Values estimated by a neural network for known or invented materials (not first-principles results).

When monoclinic Ag9 Hf1 (C2/m, No. 12) is calculated with ML-r2SCAN meta-GGA, the figure of merit ρλ along the optimal transport axis is 14.1 ×10⁻¹⁶ Ω m².
We ran ML-r2SCAN meta-GGA on Na2ScOsO6 (C2/m) and found that its spin-orbit-corrected cohesive energy E_coh is 5.14 eV atom⁻¹.
When SrCa(OH)2Cl2 (P3m1) is calculated with ML-r2SCAN meta-GGA, the effective mass of holes in the a–b plane is 3.8 m0.
When trigonal As2 Mg1 O6 Ti1 (P3m1, No. 156) is calculated with ML-r2SCAN shifted to the HSE06 gap with spin–orbit coupling, the α_direct at λ = 589 nm is 0.0 per μm.
When tetragonal ZrS(001) on orthorhombic CdP2(100) is calculated with ML-r2SCAN+rVV10, the shortest interfacial contact distance is 2.75 Å.
When tetragonal Gd2 O6 Sr3 (I4/mmm, No. 139) is calculated with ML-r2SCAN meta-GGA, the P-wave velocity V_P is 4.98 km/s.
We ran ML-r2SCAN meta-GGA on LaPd4Pt (Cmmm) and found that its absorptive part of the interband relative permittivity at 0.75 eV is 37.2.
We ran ML-r2SCAN meta-GGA on tetragonal Mg5 Pd1 Rh4 (P4/mmm, No. 123) and found that its estimated E_g^SOC is 0.00 eV.
We ran ML-r2SCAN meta-GGA on tetragonal Co2 O6 Sc1 Y1 (P4/mmm, No. 123) and found that its μ_0M_s is 0.002 T.
We ran ML-r2SCAN shifted to the HSE06 gap on TlCuZr2O8 (C2/m) and found that its refractive index at 589 nm is 2.80.
When C2/m Ni3Sn4(100) on Fd-3m Y2Ti2O7(100) is calculated with ML-r2SCAN+rVV10, the potential step due to the interface dipole is 0.16 eV.
We ran ML-r2SCAN meta-GGA on tetragonal Co6 Cu1 Mn1 Pt5 Sn1 (P4mm, No. 99) and found that its DOS at the Fermi level is 0.544 per eV per atom.
We ran ML-r2SCAN meta-GGA on tetragonal Hf1 Ni1 Pd2 Sc2 Ti2 Zn1 (I4/mmm, No. 139) and found that its solar absorptance α_s (opaque) is 42.3 %.
When rhombohedral O8 Pb1 Rb2 Zr3 (R3m, No. 160) is calculated with ML-r2SCAN shifted to the HSE06 gap, the optical birefringence (λ → ∞) is 0.057.
We ran ML-r2SCAN+U on rhombohedral Cu1 In1 Mn1 O3 (R3m, No. 160) and found that its Young's modulus of elasticity is 84 GPa.
When tetragonal Mg1 Nb4 O9 Sr1 Ta1 (I4mm, No. 107) is calculated with ML-r2SCAN meta-GGA, the volume-normalized absorption cross section of a small nanosphere in water (700–1350 nm) is 5.91 μm²/μm³.